Surrogate-model predictions

crystal & space group & system & theory & migration barrier [eV] \\
\hline
Ge & Fd-3m & Mn migration by the interstitial mechanism, diamond-cubic, charge +1 & ML-predicted r2SCAN & 0.38 \\
orthorhombic Si$_{2}$N$_{2}$O & No. 36 & N-vacancy-assisted migration of N-site Te, orthorhombic, q = -2 & surrogate r2SCAN & 4.67 \\